Estimated by a model fitted to DFT

LuS(100) on a BaMoO3(100) substrate / ML-r2SCAN+rVV10 / separation work: 2.09 J/m2
V6Si5(110) on a Pd5B2(201) substrate / ML-r2SCAN+rVV10 / separation work: 3.84 J/m2
Fe(110) on a RuGa2(001) substrate / ML-r2SCAN+rVV10 (remark: this method failed a lab check: work of separation) / separation work: 4.17 J/m2
ScAl3(111) on a RhTe(10-10) substrate / ML-r2SCAN+rVV10 / separation work: 1.75 J/m2
Cd(0001) on an AlSb(111)B substrate / ML-r2SCAN+rVV10 (remark: this method failed a lab check: work of separation) / separation work: 0.94 J/m2
MoN(10-10) on an AgBr(100) substrate / ML-r2SCAN+rVV10 (remark: this method failed a lab check: work of separation) / separation work: 1.09 J/m2
ZrS2(0001) on a BaTiSi3O9(0001) substrate / ML-r2SCAN+rVV10 / separation work: 0.59 J/m2
P-6m2 TaN(10-10) on P-3m1 BaMg2Sb2(0001) / ML-r2SCAN+rVV10 (remark: this method failed a lab check: work of separation) / separation work: 0.79 J/m2
Ca2SiO4(010) on an InF3(01-12) substrate / ML-r2SCAN+rVV10 / separation work: 1.99 J/m2
WTe2(001) on a RbDyO2(10-11) substrate / ML-r2SCAN+rVV10 (remark: this method failed a lab check: work of separation) / separation work: 0.29 J/m2
Lu(10-11) on a TiRu(110) substrate / ML-r2SCAN+rVV10 / separation work: 3.62 J/m2
Pnma PdSi(101) on I4/mcm Ba3TiS5(001) / ML-r2SCAN+rVV10 (remark: this method failed a lab check: work of separation) / separation work: 0.94 J/m2
Ga2AsP(001) [zincblende (100)] on a NdSF(001) substrate / ML-r2SCAN+rVV10 / separation work: 0.98 J/m2
RbGeI3(100) on an YCuO2(11-22) substrate / ML-r2SCAN+rVV10 / separation work: 0.87 J/m2
TaB2(10-11) on an YbHg(110) substrate / ML-r2SCAN+rVV10 / separation work: 2.34 J/m2
B(01-12) on a K2SnCl6(100) substrate / ML-r2SCAN+rVV10 / separation work: 0.54 J/m2
Rh(111) on a LaNi2(111) substrate / ML-r2SCAN+rVV10 / separation work: 3.76 J/m2
Fd-3m Si(100) on F-43m NbRuSb(100) / ML-r2SCAN+rVV10 / separation work: 2.48 J/m2
Ta2N(0001) on a Ti3AlC2(0001) substrate / ML-r2SCAN+rVV10 / separation work: 6.08 J/m2
Pm-3m PdCu3(110) on R-3m CuRhO2(11-20) / ML-r2SCAN+rVV10 (remark: this method failed a lab check: work of separation) / separation work: 2.17 J/m2
LuRh2(111) on a VRh3(111) substrate / ML-r2SCAN+rVV10 / separation work: 4.65 J/m2
Cmc21 HfGeTe4(010) on P-43m Cu3NbSe4(110) / ML-r2SCAN+rVV10 / separation work: 0.4 J/m2
film of Sr(111) on Ti-ended Ti2GaC(0001) / ML-r2SCAN+rVV10 (remark: this method has passed no lab check, and failed one on pairs that react) / ideal work of separation (W_sep): 1.89 J/m2
Pm-3m Ni3Si(110) on Cmcm TaB(010) / ML-r2SCAN+rVV10 / separation work: 5.39 J/m2